{"formula": "a-Si48N52 (at.%, 2.952 g/cm3)", "xc": "ML-DFT-r2SCAN", "remark": "a learned potential made the glass", "ε_s": 9.6}
{"formula": "tetragonal ordered CsYbSb0.5P0.5", "sg": "P4mm", "xc": "ML-r2SCAN+rVV10", "unscreened plasma frequency [eV]": 0.69}
{"formula": "a-Si0.51Sr0.26Ti0.23O1.353N0.258", "xc": "an ML model of a learned potential", "volumetric mass density [g/cm³]": 3.38}
{"formula": "NaSbO3–Na0.5K0.5NbO3 heterointerface on a (001) SrTiO3 substrate", "xc": "an ML model of a dielectric-dependent hybrid + spin-orbit coupling", "remark": "this method failed a lab check", "band offset VBM(NaSbO3) − VBM(K0.5Na0.5NbO3) [eV]": -0.77}
{"formula": "In0.5Al0.5As0.75Sb0.25–Ga0.875Al0.125Sb heterointerface on a (001) InAs substrate", "xc": "ML-HSE06 + spin-orbit coupling", "remark": "this method failed a lab check", "band offset CBM(Al0.125Ga0.875Sb) − CBM(In0.5Al0.5As0.75Sb0.25) [eV]": 0.34}
{"formula": "orthorhombic SrAcGaO4(111) surface", "sg": "P212121", "xc": "ML-DFT-r2SCAN", "specific surface energy [J m-2]": 1.11}
{"formula": "AcV3(BO3)4", "sg": "R3", "xc": "ML-r2SCAN+U", "electron band mass [m_0]": 17.3}
{"formula": "monoclinic K2La3Tl4Bi3Se12", "sg": "P21/c", "xc": "ML-r2SCAN+rVV10", "remark": "without LO-TO splitting", "highest Γ-point phonon frequency [cm^-1]": 184}
{"formula": "PtSb(10-10) grown on Nb3B4(001)", "xc": "ML-r2SCAN+rVV10", "remark": "this method failed a lab check", "work of interfacial separation [J m-2]": 2.99}
{"formula": "a-Sn4Te7S89", "xc": "ML-DFT-r2SCAN", "remark": "a learned potential made the glass", "ε_s": 6.57}
{"formula": "tetragonal YGaNi15SnAu7", "sg": "P4/mmm", "xc": "ML-DFT-r2SCAN", "unscreened plasma frequency [eV]": 3.34}
{"formula": "orthorhombic K2Co3F11", "sg": "Ama2", "case": "at 300 K", "xc": "ML-r2SCAN+U", "isotopically pure lattice thermal conductivity [W m⁻¹ K⁻¹]": 0.90}
{"formula": "tetragonal V5GaP(100) surface", "sg": "P4/mmm", "xc": "ML-DFT-r2SCAN", "adsorption energy of OOH calculated with the r²SCAN functional [eV]": 1.51}
{"formula": "Pd", "sg": "R-3m", "case": "dilute Ba solute", "xc": "ML-r2SCAN+rVV10", "impurity solution energy relative to its pure element [eV]": 0.25}
{"formula": "Sr6N3H2I", "sg": "P-3m1", "xc": "ML-GW (G0W0@HSE06)", "predicted electronic band gap [eV]": 3.43}
{"formula": "film of GaP(110) on SrTiO3(100)", "xc": "ML-r2SCAN+rVV10 with HSE06 band edges", "band offset VBM(GaP) − VBM(SrTiO3) [eV]": 2.18}
{"formula": "YCo5(0001) on a HfS2(0001) substrate", "xc": "ML-r2SCAN+rVV10 with HSE06 band edges", "remark": "this method failed a lab check", "φ_Bn [eV]": 0.26}
{"formula": "single-layer antimonene on a Fe(100) electrode", "xc": "ML-r2SCAN+rVV10", "rigid work of separation [J m-2]": 2.68}
{"formula": "interface between ScPt3 and Si(111)", "xc": "ML-DFT-r2SCAN", "interfacial energy σ [J m-2]": -0.14}
{"formula": "malayaite (SnCaSiO5)", "case": "tin vacancy defect (VSn), in the growth that favours it most", "xc": "ML-r2SCAN with HSE06 band edges", "remark": "further charges may be stable", "defect formation energy E^f for a mid-gap Fermi level [eV]": 5.86}
{"formula": "orthorhombic ordered Mg0.2Zn0.8O", "sg": "Cmc21", "xc": "ML-G0W0 with spin-orbit coupling", "predicted electronic band gap [eV]": 3.53}
{"formula": "cubic ordered Ga0.25In0.75", "sg": "Pm-3m", "case": "In_Ga–Ga_In double antisite, charge: 0", "xc": "ML-DFT-r2SCAN", "total energy change on exchanging the positions of two nearby atoms [eV]": 0.07}
{"formula": "Mn4AlGe3P8", "sg": "Pmm2", "xc": "ML-DFT-r2SCAN", "G [GPa]": 53}
{"formula": "amorphous As78Sr22 oxide", "xc": "ML-DFT-r2SCAN", "remark": "a learned potential made the glass", "predicted band gap E_g including band-tail states [eV]": 3.22}